Surrogate-model predictions

compound	space group	system	theory	remark	result
diamond-cubic carbon	No. 227	diffusion of the Se_C-v_C complex, q = -1	estimated r²SCAN	-	migration barrier 8.61 eV
monoclinic hafnium zirconate	No. 7	Be_Hf-La_Zr, an ordered alloy	estimated HSE	-	binding energy (positive if they attract) (Be_Hf(-2) + La_Zr(-1) → Be_Hf–La_Zr(-3)) 0.25 eV
monoclinic hafnium dioxide	No. 14	In_Hf-K_Hf	surrogate HSE	shallow levels aren't counted	transition level below conduction band (-2/-4) 3.4 eV
3C-carborundum	No. 216	Cl_C-Ga_C	ML-estimated HSE	shallow levels aren't counted	transition level above valence band (+2/+1) 1.79 eV
θ-aluminium oxide	No. 12	Ni hopping between interstitial positions, q = +1	ML-estimated r²SCAN	-	migration barrier 0.23 eV
rhombohedral lanthanum aluminum oxide	No. 167	Pd hopping between interstitial positions, q = +2	surrogate HSE	-	migration barrier 1.69 eV
wurtzite aluminium nitride	No. 186	Te hopping between interstitial positions, q = 0	ML-r²SCAN	-	migration barrier 1.42 eV
CdTe	F-43m	Ti migration by the interstitial mechanism, zinc-blende, charge +4	ML-estimated HSE	-	migration barrier 1.4 eV
β-gallia	No. 12	W hopping between interstitial positions, q = +2	ML-predicted r²SCAN	-	migration barrier 1.26 eV
bixbyite indium sesquioxide	-	Re_In-Fᵢ	surrogate HSE	-	binding energy (positive if they attract) (Fermi level at mid-gap) 1.09 eV
diamond-cubic elemental silicon	No. 227	Cr hopping between interstitial positions, q = +1	surrogate r²SCAN	-	migration barrier 0.76 eV
α-quartz silicon dioxide	No. 154	P_O-Y_Si	ML-HSE	-	binding energy (positive if they attract) (P_O(+1) + Y_Si(+1) → P_O–Y_Si(+2)) 4.88 eV
bixbyite scandium(III) oxide	No. 206	Ta hopping between interstitial positions, q = +1	ML-estimated HSE	-	migration barrier 2.26 eV
ZrO2	P42/nmc	Sb migration by the interstitial mechanism, tetragonal, charge +5	ML-r²SCAN	-	migration barrier 2.76 eV
wurtzite gallium(III) nitride	-	Cuᵢ-Nᵢ	ML-predicted HSE	-	binding energy (positive if they attract) (Cu_i(+2) + N_i(+1) → Cu_i–N_i(+3)) -0.67 eV